Machine-learning estimates, not calculations

According to ML-estimated r²SCAN+rVV10, Cmc21 Ca3Ti2O7 (100) on a Fm-3m rubidium fluoride (100) substrate has a work of separation W_sep of 0.99 J m⁻². According to ML-estimated r²SCAN+rVV10, P63mc molybdenum mononitride (10-10) on a P4/mmm CuAu (110) substrate has a work of separation W_sep of 2.63 J m⁻².